Estimates from a network trained on simulations (not first-principles results)

When amorphous Si53Al29Y18 oxynitride with 20% N is calculated with ML-DFT (r2SCAN) (remark: a learned potential made the glass), the estimated E_gap (incl. tail states) is 3.73 eV. We ran ML-r2SCAN+rVV10 with HSE06 band edges on In (101) on a SnO2-terminated BaSnO₃ (001) substrate and found that its n-type barrier height is -0.30 eV. When the (0001) surface of BaAl2Fe2O7 [R32] is calculated with ML-r2SCAN+rVV10, the ionization potential is 3.60 eV. We ran ML-DFT (r2SCAN) on IrNdVNaO₆ [P2₁] and found that its shear modulus μ is 78 GPa. We ran ML-hybrid DFT (HSE06) on VPO₅ [P-1] and found that its low-frequency dielectric constant is 16.1. When Cu in dilute solid solution in Ag [Fm-3m] is calculated with ML-DFT (r2SCAN), the E_sol relative to the pure solute element is 0.42 eV. We ran ML-r2SCAN+U on a (100)-oriented surface of MoSn₃O₆ [P2₁/c] (from the bulk band edges) and found that its ionization potential is 5.17 eV. We ran ML-DFT (r2SCAN) on ZnBi₂O₄ [P2₁/c] and found that its r2SCAN electronic dielectric constant is 5.02.